Values estimated by a neural network for known or invented materials (not simulated directly)

* Ag3 S4 V1 (P-43m), Ag antisite on the vanadium site: ML-r²SCAN with HSE06 band edges (remark: further charges may be stable) (+/0) thermodynamic transition level above the valence band edge 0.19 eV
* Ge3 N5 Y1 (Pna2_1), Ge-site Sb: ML-r²SCAN with HSE06 band edges (remark: further charges may be stable) (+/0) thermodynamic transition level above the valence band edge 2.94 eV
* Bi1 La2 O6 Rh1 (P2_12_12_1), O self-interstitial: ML-HSE06 hybrid DFT (remark: further charges may be stable) (+/0) thermodynamic transition level above the valence band edge 0.26 eV
* As2 Mg1 Si1 (P-4m2), Si antisite on the As site: ML-DD-RSH-CAM (remark: further charges may be stable) (+/0) thermodynamic transition level above the valence band edge 0.28 eV
* Ga7 In1 P8 (Cm), P vacancy: ML-DD-RSH-CAM (remark: further charges may be stable) (+/0) thermodynamic transition level above the valence band edge 1.16 eV
* S1 Sr1 (Fm-3m), Sr-site Sc: ML-r²SCAN+rVV10 with HSE06 band edges (remark: further charges may be stable) (+/0) thermodynamic transition level above the valence band edge 3.13 eV
* Cu3 Nb1 S4 (P-43m), S-site Br: ML-HSE06 hybrid DFT (remark: further charges may be stable) (+/0) thermodynamic transition level above the valence band edge 1.70 eV
* Al1 In1 N2 (Pmc2_1), H interstitial: ML-HSE06 hybrid DFT (remark: further charges may be stable) (+/0) thermodynamic transition level above the valence band edge 2.47 eV
* Ag3 Au1 Se2 (I4_132), Ag-site Ni: ML-DD-RSH-CAM (remark: further charges may be stable) (+/0) thermodynamic transition level above the valence band edge 0.85 eV
* Ag3 As2 K3 (R-3m), As-site Si: ML-r²SCAN+rVV10 with HSE06 band edges (remark: further charges may be stable) (+/0) thermodynamic transition level above the valence band edge 0.12 eV
* C1 Si1 (P6_3mc), C-site P: ML-DD-RSH-CAM (remark: further charges may be stable) (+/0) thermodynamic transition level above the valence band edge 3.20 eV
* Ba2 O3 Zn1 (C2/c), O-site Cl: ML-HSE06 hybrid DFT (remark: further charges may be stable) (+/0) thermodynamic transition level above the valence band edge 4.05 eV
* Au1 Na2 Sb1 (Cmcm), Na-site Al: ML-HSE06 hybrid DFT (remark: further charges may be stable) (+/0) thermodynamic transition level above the valence band edge 0.63 eV
* O18 Si5 Sr6 Ti1 (C2), O vacancy: ML-DD-RSH-CAM (remark: further charges may be stable) (+/0) thermodynamic transition level above the valence band edge 5.97 eV
* K3Al2P3 (P21/m), interstitial K: ML-HSE06 hybrid DFT (remark: further charges may be stable) (+/0) thermodynamic transition level above the valence band edge 2.40 eV
* Ca7 Mn1 N6 (Pbcn), Ca self-interstitial: ML-r²SCAN with HSE06 band edges (remark: further charges may be stable) (+/0) thermodynamic transition level above the valence band edge 1.56 eV